Rough figures, taken from calculations and perturbed at random.

In this work, the lowest energy found at a separation of 3.55 Å relative to the nearest-neighbor pair (charge state -1) for the Li-F pair (Li_Ga–F_O) in β-Ga2O3 (C2/m) at the approximate DFT-r2SCAN level is about 0.98 eV.
The lowest energy found at a separation of 4.64 Å relative to the nearest-neighbor pair (charge state +1) for the vacancy-Sr pair (V_O–Sr_La) in A-La2O3, according to approximate DFT-r2SCAN, is about 0.0 eV.
With approximate DFT-r2SCAN, the lowest energy found at a separation of 4.83 Å relative to the nearest-neighbor pair (charge state -1) for the Zn-F pair (Zn_Sn–F_O) in rutile SnO2 is 0.78 eV.
Our approximate DFT-r2SCAN estimate of the lowest energy found at a separation of 3.88 Å relative to the nearest-neighbor pair (charge state -2) for N on O's site next to Y on Zr's site in monoclinic ZrO2 (P21/c) is -0.28 eV.
The short answer is that the approximate DFT-r2SCAN lowest energy found at a separation of 4.61 Å relative to the nearest-neighbor pair (charge state +2) for the Al-Al pair (Al_Zn–Al_Zn) in InGaZnO4 (P2/m, ordered alloy structure) is about 0.1 eV.
Q: What is the approximate DFT-r2SCAN lowest energy found at a separation of 3.08 Å relative to the nearest-neighbor pair (charge state 0) for the Zn-O pair (Zn_Al–O_N) in w-AlN? A: about 0.6 eV.
The approximate DFT-r2SCAN number for the lowest energy found at a separation of 3.85 Å relative to the nearest-neighbor pair (charge state +2) of Zr on Al's site next to Zr on Al's site in alpha-Al2O3 (R-3c) is 0.12 eV.
The approximate DFT-r2SCAN result for the lowest energy found at a separation of 3.85 Å relative to the nearest-neighbor pair (charge state 0) of the N-Al pair (N_Si–Al_Si) in diamond cubic Si is about 1.3 eV.
The short answer is that the approximate DFT-r2SCAN lowest energy found at a separation of 4.97 Å relative to the nearest-neighbor pair (charge state +2) for the Hf-F pair (Hf_Y–F_O) in cubic Y2O3 is -0.4 eV.
As for B on Si's site next to In on Si's site in diamond cubic Si (Fd-3m), the lowest energy found at a separation of 3.85 Å relative to the nearest-neighbor pair (charge state -2) with approximate DFT-r2SCAN comes out at about 0.1 eV.
The approximate DFT-r2SCAN value of the lowest energy found at a separation of 4.28 Å relative to the nearest-neighbor pair (charge state +1) for the vacancy-Zn pair (V_O–Zn_In) in bixbyite In2O3 is about 0.85 eV.
Using approximate DFT-r2SCAN, we find that the lowest energy found at a separation of 4.56 Å relative to the nearest-neighbor pair (charge state -2) for the Hf-Ca pair (Hf_Zr–Ca_Zr) in monoclinic ZrO2 (P21/c) is about 0.11 eV.
The lowest energy found at a separation of 4.54 Å relative to the nearest-neighbor pair (charge state +1) that approximate DFT-r2SCAN assigns to the S-In pair (S_N–In_Ga) in wurtzite GaN (P63mc) is 0.0 eV.
The approximate DFT-r2SCAN prediction for the lowest energy found at a separation of 3.23 Å relative to the nearest-neighbor pair (charge state +1) of the Mg-Cl pair (Mg_Zn–Cl_O) in wurtzite ZnO is -0.19 eV.
In approximate DFT-r2SCAN, the lowest energy found at a separation of 4.37 Å relative to the nearest-neighbor pair (charge state +2) associated with the Ti-O pair (Ti_Al–O_N) in wurtzite AlN (P63mc) is -0.06 eV.
